Estimated by a model fitted to DFT

Task: estimate the surrogate r2SCAN+rVV10 result for cubic V(110) deposited on rhombohedral RhF3(10-14) (remark: this method failed a lab check: work of separation).
Answer: W_sep 5.72 J/m²

Task: estimate the surrogate r2SCAN+rVV10 result for Cmcm YSi(001) on I4/mmm La2O2Te(101) (remark: this method failed a lab check: work of separation).
Answer: W_sep 1 J/m²

Q: What does surrogate r2SCAN+rVV10 give for Im-3m Nb(110) on Pm-3m YZn(100)?
A: The W_sep is 3.12 J/m².

Task: estimate the surrogate r2SCAN+rVV10 result for hexagonal WC(11-20) deposited on orthorhombic CdP2(100) (remark: this method failed a lab check: work of separation).
Answer: W_sep 2.2 J/m²

Q: What does surrogate r2SCAN+rVV10 give for cubic LaMg(110) deposited on cubic PtAl(110)?
A: The W_sep is 3.08 J/m².

Q: What does surrogate r2SCAN+rVV10 give for cubic Co(100) deposited on orthorhombic ZrO2(100) (remark: this method failed a lab check: work of separation)?
A: The W_sep is 1.82 J/m².

Q: What does surrogate r2SCAN+rVV10 give for P63/mmc TiSe(10-10) on P3121 BeF2(10-11) (remark: this method failed a lab check: work of separation)?
A: The W_sep is 0.82 J/m².

Task: estimate the surrogate r2SCAN+rVV10 result for cubic Fe(100) deposited on tetragonal Rb2CaH4(001) (remark: this method failed a lab check: work of separation).
Answer: W_sep 0.29 J/m²